Estimated by a model fitted to DFT

{"compound": "4H-SiC", "system": "O on C's site next to Se on Si's site", "method": "ML-estimated HSE06", "Fermi-level-dependent binding energy at the valence band's top [eV]": -1.81}
{"compound": "rhombohedral LaAlO3", "system": "complex of substitutional Zn on the Al sublattice and a missing La atom", "method": "surrogate HSE06", "binding energy (attraction positive) for Zn_Al(+1) + v_La(+1) → Zn_Al–v_La(+2) [eV]": 0.71}